Fm-3m Cu(110) on Pna21 MgSiN2(010)
functional: ML-r2SCAN+rVV10 with HSE06 band edges
remark: this method failed a lab check
electron barrier: 2.9 eV

P63/mmc Ti2GaC(0001) on P-421m BaS3(001)
functional: ML-r2SCAN+rVV10 with HSE06 band edges
remark: this method failed a lab check
electron barrier: 0.7 eV

orthorhombic Cu3Sn(100)/trigonal MgO2H2(0001) interface
functional: ML-r2SCAN+rVV10 with HSE06 band edges
remark: this method failed a lab check
electron barrier: 5.1 eV

cubic LaB6(111)/orthorhombic Si2N2O(100) interface
functional: ML-r2SCAN+rVV10 with HSE06 band edges
remark: this method failed a lab check
electron barrier: 3.7 eV

rhombohedral Pt3Te4(0001)/trigonal Se(10-10) interface
functional: ML-r2SCAN+rVV10 with HSE06 band edges
remark: this method failed a lab check
electron barrier: 0.8 eV

Pm-3m NdZn(110) on C2/c Nb2O5(100)
functional: ML-r2SCAN+rVV10 with HSE06 band edges
remark: this method failed a lab check; 4f levels left out
electron barrier: 0.2 eV

monoclinic Nb2Se3(10-1)/tetragonal La2Pd2O5(110) interface
functional: ML-r2SCAN+rVV10 with HSE06 band edges
remark: this method failed a lab check
electron barrier: 1.4 eV

cubic Pt(100)/rhombohedral AgScO2(01-12) interface
functional: ML-r2SCAN+rVV10 with HSE06 band edges
remark: this method failed a lab check
electron barrier: 1.9 eV

orthorhombic V6Si5(110)/orthorhombic Ag2O3(010) interface
functional: ML-r2SCAN+rVV10 with HSE06 band edges
remark: this method failed a lab check
electron barrier: 0.3 eV

P6/mmm MgB2(10-11) on Pm-3m KTaO3(100)
functional: ML-r2SCAN+rVV10 with HSE06 band edges
remark: this method failed a lab check
electron barrier: -0.2 eV

cubic CoSi(110)/orthorhombic Ag3PS4(100) interface
functional: ML-r2SCAN+rVV10 with HSE06 band edges
remark: this method failed a lab check
electron barrier: 1.0 eV

P63/mmc Tb(0001) on Fm-3m K2Te(111)
functional: ML-r2SCAN+rVV10 with HSE06 band edges
remark: this method failed a lab check; 4f levels left out
electron barrier: 0.0 eV